## C10H15Cl2CrO (space group P-1, triclinic)
ML-r2SCAN meta-GGA results
average electron effective mass: 20 m_e

## Sc3Ir2Ga (space group P4/mmm)
ML-r2SCAN meta-GGA results
remark: without LO-TO splitting
top zone-centre optical mode: 287 1/cm